Note: every value here is a machine-learned estimate of the named method's result; none was calculated or measured. Some random noise has been added.

The surrogate r2SCAN value of the segregation energy (dopant energy at the best interface site minus that inside the semiconductor) for the N_i defect at the boundary between SiGe(110) and a film of YGe (CrB type) (remark: an idealized interface) is about -2.8 eV.
[surrogate HSE06] The binding energy (drop in energy from two distant neutral defects to one neutral pair) for interstitial vanadium and interstitial O side by side in θ-Al2O3 is about 5.2 eV.
Result for substitutional Al at the interface between amorphous HfO2 and Ge(001) (remark: an idealized interface; a learned potential made the glass), surrogate r2SCAN level, solute segregation energy (energy with the dopant at its preferred interface site less that with it in the semiconductor): about -1.9 eV.
Going by surrogate r2SCAN, the work of adhesion (energy per area to part the interface into relaxed surfaces, leaving the impurity where the energy is lower) for the interface between TiN(001) and Zr-ended orthorhombic perovskite-type SrZrO3(010) containing S at 0.56 monolayer coverage (remark: not checked against measurements) should be 0.2 J/m2.
Using surrogate r2SCAN, we find that the dopant segregation energy (best interface site relative to the semiconductor interior, negative if the interface is preferred) for H at an interstitial site at the interface of Ge(111) with an overlayer of Cr3Ge (remark: an idealized interface) is -1.8 eV.
For an extra Pd atom between lattice sites in the first coordination shell of the Hf_Si substitutional defect in Si (Fd-3m), the complex binding energy (sum of the two neutral formation energies minus that of the neutral pair) at the surrogate HSE06 level of theory is 0.7 eV.
